Machine-learning estimates, not calculations

Ge, In–Zn complex (InGe–ZnGe) | estimated HSE | pair binding energy (energy cost of separating the pair) for neutral pair from neutral constituents: 0.06 eV
Si, complex formed by substitutional vanadium and vanadium in an interstitial position | ML-estimated HSE | pair binding energy (energy cost of separating the pair) for neutral pair from neutral constituents: 1.5 eV
m-ZrO2, Na–Sb complex (NaZr–SbZr) | ML-HSE | pair binding energy (energy cost of separating the pair) for (Na_{Zr}–Sb_{Zr}) (q = +1) from Na_{Zr} (q = -1) + Sb_{Zr} (q = +1) + h⁺: 0.7 eV
m-HfO2, Hf–N complex (Hf_{i}–N_{i}) | estimated HSE | pair binding energy (energy cost of separating the pair) for (Hf_{i}–N_{i}) (q = -2) from Hf_{i} (q = +1) + N_{i} (q = -3): 1.61 eV
wurtzite GaN in P63mc, Y on Ga's site next to interstitial Cu | ML-predicted HSE | pair binding energy (energy cost of separating the pair) for E_F at the VBM: 0.23 eV
beta-Ga2O3 in C2/m, Fe on Ga's site next to Mo on Ga's site | ML-HSE | pair binding energy (energy cost of separating the pair) for neutral pair from neutral constituents: 0.1 eV
CuAu-I ordered GaInAs2, Al–Be complex (AlIn–BeIn), an ordered alloy | estimated HSE | pair binding energy (energy cost of separating the pair) for neutral pair from neutral constituents: -0.07 eV
sinoite (Si2N2O), Si–Y complex (SiO–YSi) | ML-HSE | pair binding energy (energy cost of separating the pair) for neutral pair from neutral constituents: 2.42 eV
4H-SiC, Al–N complex (AlSi–NC) | estimated HSE | pair binding energy (energy cost of separating the pair) for (Al_{Si}–N_{C}) (q = 0) from Al_{Si} (q = -1) + N_{C} (q = +1): 0.96 eV
AlN, Ta–Ti complex (TaAl–TiAl) | ML-predicted HSE | pair binding energy (energy cost of separating the pair) for (Ta_{Al}–Ti_{Al}) (q = +2) from Ta_{Al} (q = +2) + Ti_{Al} (q = 0): 0.24 eV
cuprite Cu2O, Li–N complex (LiCu–NO) | ML-predicted HSE | pair binding energy (energy cost of separating the pair) for (Li_{Cu}–N_{O}) (q = +1) from Li_{Cu} (q = 0) + N_{O} (q = +1): 0.13 eV
tetragonal GeO2, La–N complex (LaGe–NO) | ML-HSE | pair binding energy (energy cost of separating the pair) for (La_{Ge}–N_{O}) (q = +2) from La_{Ge} (q = 0) + N_{O} (q = +2): 2.44 eV
zinc-blende SiGe in F-43m, Bi on Ge's site next to interstitial Li, an ordered alloy | ML-HSE | pair binding energy (energy cost of separating the pair) for neutral pair from neutral constituents: 0.16 eV
β-Si3N4 in P63/m, Ge on Si's site next to P on Si's site | ML-predicted HSE | pair binding energy (energy cost of separating the pair) for (Ge_{Si}–P_{Si}) (q = -3) from Ge_{Si} (q = -2) + P_{Si} (q = -1): -0.2 eV
alpha-Al2O3 in R-3c, rhombohedral, Ta–Cl complex (Ta_{Al}–Cl_{i}) | surrogate HSE | pair binding energy (energy cost of separating the pair) for (Ta_{Al}–Cl_{i}) (q = -3) from Ta_{Al} (q = -2) + Cl_{i} (q = -1): 0.6 eV
GaP, Cd–Si complex (CdGa–SiP) | ML-predicted HSE | pair binding energy (energy cost of separating the pair) for (Cd_{Ga}–Si_{P}) (q = -2) from Cd_{Ga} (q = -1) + Si_{P} (q = -1): -0.61 eV
GaSb, vacancy–Fe complex (V_{Ga}–Fe_{i}) | ML-HSE | pair binding energy (energy cost of separating the pair) for E_F at the CBM: 0.5 eV
tetragonal TiSrO3, Mg–P complex (MgTi–PSr) | ML-predicted HSE | pair binding energy (energy cost of separating the pair) for E_F at midgap: 0.58 eV
rhombohedral LaAlO3 in R-3c, Zr on Al's site next to a vacancy of La | ML-predicted HSE | pair binding energy (energy cost of separating the pair) for E_F at the VBM: 0.03 eV
BN in F-43m, Ga on B's site next to Sn on B's site | estimated HSE | pair binding energy (energy cost of separating the pair) for E_F at midgap: -0.33 eV
alpha-quartz SiO2 in P3221, C on Si's site next to Na on Si's site | ML-estimated HSE | pair binding energy (energy cost of separating the pair) for neutral pair from neutral constituents: 1.89 eV
2H-WSe2 in P63/mmc, Mo on W's site next to interstitial Li | surrogate HSE | pair binding energy (energy cost of separating the pair) for neutral pair from neutral constituents: -0.12 eV
diamond (C), F–Li complex (F_{C}–Li_{i}) | surrogate HSE | pair binding energy (energy cost of separating the pair) for (F_{C}–Li_{i}) (q = -2) from F_{C} (q = -2) + Li_{i} (q = 0): 5.54 eV
ceria (CeO2), Hf–C complex (Hf_{Ce}–C_{i}) | ML-predicted HSE | pair binding energy (energy cost of separating the pair) for (Hf_{Ce}–C_{i}) (q = +4) from Hf_{Ce} (q = 0) + C_{i} (q = +4): 0.89 eV